# Approximate values from a learned model

AuIn3Y (I4mm, No. 107)
functional: ML-r²SCAN
average sound velocity: 1.93 km s⁻¹

Ba2ErFS3 (100) (I4mm, No. 107), from the bulk band edges
functional: ML-r²SCAN
remark: 4f levels left out
electron affinity χ: 2.40 eV

Eu2Ru2O7 (Fd-3m)
functional: ML-r²SCAN
lateral contraction ratio ν: 0.296

BaCu2S2 (100) [Pnma]/Si3N4 (10-10) [P63/m]
functional: ML-r2SCAN+rVV10 with HSE06 band edges
CBO (BaCu2S2 − Si3N4): -2.37 eV

As3KO8 (P-3, No. 147)
functional: ML-r2SCAN shifted to the HSE06 gap
RI at 589 nm (polarization ⊥ c): 1.74

BrCl2ISr2 (P4mm, No. 99)
functional: ML-r2SCAN + SOC
CB spin-splitting coefficient α: 0.0894 eV Å

AuBaBi3 (Pmn21, No. 31)
functional: ML-r2SCAN+rVV10
cell volume per atom: 32.8 Å³ per atom

Pd3V4 (C2/m, No. 12)
functional: ML-r²SCAN
absorptive part ε2 of the interband dielectric function averaged from 800 to 2500 nm: 51.9